A fitted model's guesses:

Ba₂MgNi₂ [#71]
functional: ML-r2SCAN
bulk modulus B: 28 GPa

Te₃Se₂S₅O₅ [#11], O_S defect, growth conditions giving the lowest defect formation energy
functional: ML-r2SCAN+rVV10 with HSE06 band edges
remark: further charges may be stable
defect formation energy of the -1 charge state for EF at the valence band edge: 2.48 eV